Estimated by a model fitted to DFT

[ML-predicted r2SCAN+rVV10] R-3c Ni3C(01-12) on P4/nmm InBi(102): W_sep = 2.37 J/m²